{"compound": "In0.1875Ga0.8125As0.5625P0.4375/In0.0625Al0.3125Ga0.625P (substrate: GaAs(110))", "method": "ML-HSE06 with spin–orbit coupling", "remark": "this method failed a lab check", "electron barrier from the first layer into the second [eV]": 0.11}
{"compound": "In0.375Ga0.625As0.0625Sb0.9375/Ga0.375In0.625Sb (substrate: In0.125Al0.875Sb(001))", "method": "ML-HSE06 with spin–orbit coupling", "remark": "this method failed a lab check", "electron barrier from the first layer into the second [eV]": 0.05}
{"compound": "Ga0.375In0.625Sb/Ga0.375Al0.625Sb (substrate: AlSb(001))", "method": "ML-HSE06 with spin–orbit coupling", "remark": "this method failed a lab check", "electron barrier from the first layer into the second [eV]": 0.66}
{"compound": "In0.625Al0.375As0.9375Sb0.0625/In0.5Al0.5As0.625P0.375 (substrate: InP(110))", "method": "ML-HSE06 with spin–orbit coupling", "remark": "this method failed a lab check", "electron barrier from the first layer into the second [eV]": 0.23}
{"compound": "MgSe0.5625S0.4375/InP0.625As0.375 (substrate: GaAs(001))", "method": "ML-HSE06 with spin–orbit coupling", "remark": "this method failed a lab check", "electron barrier from the first layer into the second [eV]": -0.83}
{"compound": "Al0.75In0.25As/In0.6875Al0.3125As0.5P0.5 (substrate: InP(001))", "method": "ML-HSE06 with spin–orbit coupling", "remark": "this method failed a lab check", "electron barrier from the first layer into the second [eV]": -0.33}
{"compound": "In0.3125Al0.6875As0.6875Sb0.3125/HgS (substrate: ZnTe(110))", "method": "ML-HSE06 with spin–orbit coupling", "remark": "this method failed a lab check", "electron barrier from the first layer into the second [eV]": -1.30}
{"compound": "Ga0.5Al0.5As/GaP0.6875As0.3125 (substrate: GaAs0.375P0.625(110))", "method": "ML-HSE06 with spin–orbit coupling", "remark": "this method failed a lab check", "electron barrier from the first layer into the second [eV]": 0.28}
{"compound": "Ge0.71875Si0.28125/Ge0.21875Si0.78125 (substrate: GaSb(001))", "method": "ML-HSE06 with spin–orbit coupling", "remark": "this method failed a lab check", "electron barrier from the first layer into the second [eV]": -0.21}
{"compound": "In0.3125Ga0.6875N/GaN on AlN(10−10)", "method": "ML-HSE06 with spin–orbit coupling", "remark": "this method failed a lab check", "electron barrier from the first layer into the second [eV]": 0.84}
{"compound": "Ge0.125Si0.875/Ge0.71875Si0.28125 (substrate: Ge(001))", "method": "ML-HSE06 with spin–orbit coupling", "remark": "this method failed a lab check", "electron barrier from the first layer into the second [eV]": 0.56}
{"compound": "In0.875Al0.125As/Al0.875Ga0.125Sb on InP(110)", "method": "ML-HSE06 with spin–orbit coupling", "remark": "this method failed a lab check", "electron barrier from the first layer into the second [eV]": 0.67}
{"compound": "In0.1875Al0.8125As0.0625P0.9375/Al0.8125In0.1875P (substrate: GaAs(001))", "method": "ML-HSE06 with spin–orbit coupling", "remark": "this method failed a lab check", "electron barrier from the first layer into the second [eV]": -0.02}
{"compound": "Ga0.875In0.125N/Ga0.625In0.375N (substrate: AlN(0001))", "method": "ML-HSE06 with spin–orbit coupling", "remark": "this method failed a lab check", "electron barrier from the first layer into the second [eV]": -0.60}
{"compound": "In0.6875Ga0.3125As0.5Sb0.5/Ga0.1875Al0.8125Sb (substrate: AlAs0.375Sb0.625(001))", "method": "ML-HSE06 with spin–orbit coupling", "remark": "this method failed a lab check", "electron barrier from the first layer into the second [eV]": 0.84}
{"compound": "Mg0.6875Cd0.3125Se/Mg0.625Hg0.375S (substrate: GaAs(001))", "method": "ML-HSE06 with spin–orbit coupling", "remark": "this method failed a lab check", "electron barrier from the first layer into the second [eV]": -0.63}